Learned estimates of DFT results for real and hypothetical materials

| crystal | symmetry | case | method | remark | result |
|---|---|---|---|---|---|
| Cu (100)/AgGaSe<sub>2</sub> (101) stack | - | - | ML-r2SCAN+rVV10 | this method failed a lab check | interfacial work of separation 1.48 J m⁻² |
| Al6Zn3Ge4N13 | I-4 | - | ML-r2SCAN | - | shear modulus G 108 GPa |
| tetragonal Ba<sub>2</sub>Ge<sub>2</sub>NiO<sub>7</sub> | P-42<sub>1</sub>m | vacant O site | ML-DD-RSH-CAM | further charges may be stable | charge-state transition level (+/0) referenced to the VBM 3.16 eV |
| La2Y2MgZnO8 | R32 | (0001) surface, from the bulk band edges | ML-r2SCAN | - | ionization potential 4.67 eV |
| HfN (100) contact on MgAl<sub>2</sub>O<sub>4</sub> (110) | - | - | ML-r2SCAN+rVV10 with HSE06 band edges | this method failed a lab check | n-type Schottky barrier 2.32 eV |
| tetragonal Ge<sub>4</sub>Ni<sub>2</sub>O<sub>12</sub>Zr | P4/nbm | evaluated at temperature T = 300 K | ML-r2SCAN+U | - | κ<sub>L</sub> (isotopically pure) 7.0 W/(m·K) |
| TiSe<sub>2</sub>Cl<sub>2</sub> bilayer (space group No. 12) | - | - | ML-r2SCAN+rVV10 | this method failed a lab check | work of adhesion 0.232 J m⁻² |
| tetragonal Ge<sub>2</sub>Mo<sub>3</sub> (110) | P4/mbm | - | an ML model of the study of adsorption in HSE06 (starting from r2SCAN's structures) | - | ΔE<sub>ads</sub>(NH<sub>3</sub>) at the HSE06 level -0.95 eV |
| C14H13CuB5O2 | P-1 | - | ML-HSE06 | - | estimated band gap 2.66 eV |
| Mg9CdCu2SiSe16 | Pmn21 | Al on Si's site | ML-r2SCAN with HSE06 band edges | further charges may be stable | charge-state transition level (0/−) referenced to the VBM 0.37 eV |
| Pt (111) on a bixbyite-type Y<sub>2</sub>O<sub>3</sub> (110) substrate | - | - | ML-r2SCAN+rVV10 with HSE06 band edges | - | n-type Schottky barrier 3.10 eV |
| NaNb15As16 | Fmm2 | - | ML-r2SCAN | - | bulk modulus B 146 GPa |